Neural-network predictions for real and hypothetical materials (not calculations):

Task: estimate the ML-HSE06+SOC result for Zn0.625Mg0.375S0.9375Te0.0625/In0.5625Ga0.4375As0.0625P0.9375 on GaAs(001) (remark: this method failed a lab check).
Answer: conduction band offset (second layer relative to the first layer) -0.3 eV

Q: What does ML-r²SCAN+rVV10 give for strontium magnesium tetrafluoride (SrMgF4) (C2/c, monoclinic)?
A: The predicted E_gap is 7.5 eV.

Task: estimate the ML model of a learned potential result for a-Si-Ta-O (cation ratio Si:Ta = 52:48).
Answer: volumetric mass density 4.4 g cm⁻³

Q: What does ML-r²SCAN+U give for TcNiCu2O4 (P-1, triclinic)?
A: The modulus of rigidity (G) is 46 GPa.

Task: estimate the ML-r2SCAN result for a dilute Ga solute in In (I4/mmm).
Answer: heat of solution with respect to the pure elemental solute 0.4 eV

Task: estimate the ML-r2SCAN result for Rh9MoSc2 (P4/mmm, tetragonal).
Answer: predicted E_gap 0.0 eV

Task: estimate the ML-r²SCAN+rVV10 with HSE06 band edges result for the tetragonal BaSe3 (101)/layered antiperovskite Na4OI2 (001) interface.
Answer: valence band offset (film relative to the substrate) 0.3 eV

Q: What does ML-HSE06 give for N on S's site in AgSnS(PS4) (C2/c) (remark: further charges may be stable)?
A: The transition level ε(0/-) measured from the VBM is 0.6 eV.